Within ML-r2SCAN+rVV10 and r2SCAN, CdCsBr3 in P3121, trigonal is found to have a magnitude of the piezoelectric charge constant under hydrostatic pressure of 0.02 pC/N.
Within ML-r2SCAN+rVV10 and PBEsol+U, In2MnTeS3 in P1, triclinic is found to have a magnitude of the piezoelectric charge constant under hydrostatic pressure of 1.85 pC/N.
Within ML-r2SCAN+rVV10 and r2SCAN, ZnMg2Te3 in Cc, monoclinic is found to have a magnitude of the piezoelectric charge constant under hydrostatic pressure of 0.12 pC/N.
Within ML-r2SCAN+rVV10 and r2SCAN, NbFeNaS3 in P63, hexagonal is found to have a magnitude of the piezoelectric charge constant under hydrostatic pressure of 3.04 pC/N.